formula  symmetry  system  theory  remark  result
Sr4N2F  R-3m, No. 166  -  ML-r2SCAN+rVV10  -  shear modulus 15.0 GPa
amorphous ZnO–CaO–SnO2–In2O3 (58 mol% ZnO, 23.8 mol% CaO, 14.5 mol% SnO2, 3.6 mol% In2O3)  -  -  ML-DFT (r2SCAN)  a learned potential made the glass  static dielectric constant 13.6
amorphous Si93Al7 oxynitride with 18% N  -  -  ML-r2SCAN with HSE06's shift  a learned potential made the glass; this method failed a lab check  estimated Tauc gap 6.01 eV
BaCO3(10-13) surface  P63/mmc, No. 194  -  ML-DFT (r2SCAN)  -  ionization potential 4.95 eV
double perovskite TaGaCa2O6(10-1) surface  -  from the bulk band edges  ML-hybrid DFT (HSE06)  -  ionization potential 7.89 eV
Na2MgSiTe4  I-42m  Te vacancy  ML-DD-RSH-CAM  further charges may be stable  transition level above valence band (+1/0) 0.92 eV
NAuAg2  Fm-3m, No. 225  -  ML-DFT (r2SCAN)  -  resistivity at 300 K 24.1 μΩ cm
BaHfGe2O7  C2  -  ML-DFT (r2SCAN)  -  static dielectric constant 12.1
PdDy2GeO6  Cmc21, No. 36  -  ML-hybrid DFT (HSE06)  -  electronic permittivity 4.12
Al5Be10Ni18Cu2Ir10  I4/m, No. 87  -  ML-DFT (r2SCAN)  -  bulk modulus 230 GPa
amorphous Ta44Eu31Al25 oxynitride with 29% N  -  -  ML-hybrid DFT (HSE06)  a learned potential made the glass  estimated gap with tail states 3.57 eV
ZrZnN2  I-42d, No. 122  temperature: 300  ML-DFT (r2SCAN)  -  mean lattice thermal conductivity with one isotope of each element at 300 K by the Boltzmann equation in r2SCAN 19.7 W/(m K)
PdFe2Sc4  R-3m, No. 166  -  ML-DFT (r2SCAN)  -  plasma frequency 2.52 eV
Cu9Ge  R-3c  (11-26) surface  ML-DFT (r2SCAN)  -  work function 4.64 eV
MgNi6SnSe4S4  P2  -  ML-DFT (r2SCAN)  -  plasma frequency 1.12 eV
pyrochlore Mn2Y2O7  -  -  ML-r2SCAN+U  -  formation energy -2.93 eV per atom
Al6In3ScO12N2  P3m1, No. 156  temperature: 300  ML-DFT (r2SCAN)  -  mean lattice thermal conductivity with one isotope of each element at 300 K by the Boltzmann equation in r2SCAN 17.9 W/(m K)
AlIn2YS6  C2/c, No. 15  -  ML-r2SCAN+rVV10  -  shear modulus 18.7 GPa
Pt3Zn2MgO9  I-4m2, No. 119  -  ML-hybrid DFT (HSE06)  -  estimated band gap 2.89 eV
Sr4ZnNi8Sb6Pt  P-4m2  -  ML-DFT (r2SCAN)  -  shear modulus 32.7 GPa
In0.8125Ga0.1875As/In0.625Al0.3125Ga0.0625As0.6875P0.3125 heterojunction grown on InP(110)  -  -  ML-HSE06+SOC  this method failed a lab check  hole barrier from the first layer into the second 0.39 eV
Ni3Sb2(010) surface  Ibam, No. 72  -  ML-DFT (r2SCAN)  -  surface energy 0.87 J/m²
CuYS2(201) surface  C2/m, No. 12  from the bulk band edges  ML-DFT (r2SCAN)  -  ionization potential 5.10 eV
TiO2-terminated SrTiO3 (001)/Ni (111) interface  -  -  ML-r2SCAN+rVV10 with HSE06 band edges  -  electron barrier 0.40 eV
Mn5Sr6O16(010) surface  Cmce, No. 64  -  an ML model of the study of adsorption in HSE06+D4 (starting from r2SCAN+rVV10's structures)  -  adsorption energy of CO by HSE06+D4 -0.54 eV
TiC on BP(001)  -  -  ML-DFT (r2SCAN)  -  interface energy 1.05 J/m²
Ca2SeF2  I4/mmm, No. 139  -  ML-DFT (r2SCAN)  -  mean electron effective mass 1.09 electron masses
Ir3Rh3Ba2B4  P2/m, No. 10  -  ML-DFT (r2SCAN)  -  formation energy -0.50 eV per atom
β-In0.25Ga1.75O3/β-Al0.25In0.5Ga1.25O3 heterojunction grown on β-Al1.25In0.25Ga0.5O3(010)  -  -  an ML model of a dielectric-dependent hybrid+SOC  this method failed a lab check  electron barrier from the first layer into the second -0.07 eV
TaZr23N12  Pmm2, No. 25  -  ML-DFT (r2SCAN)  -  shear modulus 95 GPa
ZnAu2Sr  Fm-3m, No. 225  -  ML-DFT (r2SCAN)  -  plasma energy in r2SCAN 6.65 eV
PtCo2MnN  P4/mmm, No. 123  -  ML-DFT (r2SCAN)  -  plasma frequency 3.78 eV